Machine-learning estimates, not calculations

Calculations on a complex of interstitial Fe and interstitial H in α-quartz GeO2 (space group P3121) with surrogate HSE06 yield a pair binding energy for (Fe_i–H_i)⁰ from Fe_i⁰ + H_i⁰ (isolated defects minus complex) of 1.12 eV.
Calculations on a complex of a Cu dopant on a Ga site and the Ga vacancy in β-Ga2O3 with ML-estimated HSE06 yield a pair binding energy for (Cu_Ga–V_Ga)²⁺ from Cu_Ga⁺ + V_Ga⁺ (isolated defects minus complex) of 0.76 eV.
With surrogate HSE06, we obtain for a complex of Mg at a substitutional site and interstitial Cr in diamond (C) a pair binding energy for Fermi energy at the valence band edge (isolated defects minus complex) of 2.78 eV.
With ML-estimated HSE06, we obtain for a complex of a F dopant on a N site and a Mo dopant on a Ga site in wurtzite GaN a pair binding energy for (F_N–Mo_Ga)⁰ from F_N⁰ + Mo_Ga⁰ (isolated defects minus complex) of 0.95 eV.
Calculations on a complex of a Mn dopant on a La site and a Sn dopant on a La site in A-La2O3 with ML-HSE06 yield a pair binding energy for Fermi energy at the conduction band edge (isolated defects minus complex) of -0.53 eV.
With estimated HSE06, we obtain for a complex of an I dopant on an O site and a Lu dopant on a Hf site in monoclinic HfO2 (space group P21/c) a pair binding energy for (I_O–Lu_Hf)²⁻ from I_O⁻ + Lu_Hf⁻ (isolated defects minus complex) of 0.3 eV.
With surrogate HSE06, we obtain for a complex of an In dopant on a C site and an In dopant on a Si site in 3C-SiC a pair binding energy for (In_C–In_Si)⁻ from In_C⁰ + In_Si⁻ (isolated defects minus complex) of 0.29 eV.
With ML-predicted HSE06, we obtain for a complex of interstitial Fe and interstitial N in diamond cubic Si a pair binding energy for neutral pair from neutral constituents (isolated defects minus complex) of 1.46 eV.